Output of a DFT surrogate for known or invented materials

With ML-r2SCAN, we obtain for Pt4Hg3FeHf (space group P4_2/mnm) a product of resistivity and electron mean free path along the most favourable axis of 14.7 ×10⁻¹⁶ Ω m². With ML-r2SCAN, we obtain for Au2Pt6Sn3In12Sr3 (space group C2) a product of resistivity and electron mean free path along the most favourable axis of 16.9 ×10⁻¹⁶ Ω m². Calculations on Ir8AuZn2 (space group Cm) with ML-r2SCAN yield a product of resistivity and electron mean free path along the most favourable axis of 10.2 ×10⁻¹⁶ Ω m². Calculations on W2Ir3SnReLa4 (space group P-42m) with ML-r2SCAN yield a product of resistivity and electron mean free path along the most favourable axis of 21.0 ×10⁻¹⁶ Ω m². With ML-r2SCAN, we obtain for RhHf4Ge (space group I422) a product of resistivity and electron mean free path along the most favourable axis of 12.4 ×10⁻¹⁶ Ω m². With ML-r2SCAN, we obtain for IrLaC (space group P4_2/mmc) a product of resistivity and electron mean free path along the most favourable axis of 12.3 ×10⁻¹⁶ Ω m². With ML-r2SCAN, we obtain for Zn2Mg2Ca4F (space group P4_2/mcm) a product of resistivity and electron mean free path along the most favourable axis of 15.4 ×10⁻¹⁶ Ω m². With ML-r2SCAN, we obtain for NbLu6Te3PS7 (space group C2/m) a product of resistivity and electron mean free path along the most favourable axis of 180 ×10⁻¹⁶ Ω m². Calculations on NdSiAs (space group P6_3/mmc) with ML-r2SCAN yield a product of resistivity and electron mean free path along the most favourable axis of 15.0 ×10⁻¹⁶ Ω m². With ML-r2SCAN, we obtain for Y6Pd5 (space group Immm) a product of resistivity and electron mean free path along the most favourable axis of 13.3 ×10⁻¹⁶ Ω m². With ML-r2SCAN, we obtain for Cr3Zr2Si (space group P6_3/mmc) a product of resistivity and electron mean free path along the most favourable axis of 17.6 ×10⁻¹⁶ Ω m². With ML-r2SCAN, we obtain for AgPd4 (space group Immm) a product of resistivity and electron mean free path along the most favourable axis of 7.7 ×10⁻¹⁶ Ω m².